{"compound": "Sr4GeSe5", "space_group": "P1", "method": "ML-r²SCAN+rVV10 shifted to the HSE06 gap", "birefringence at long wavelengths": 0.085}
{"compound": "Mg3AsP", "space_group": "I4cm", "method": "ML-r²SCAN+rVV10 shifted to the HSE06 gap", "birefringence at long wavelengths": 0.0121}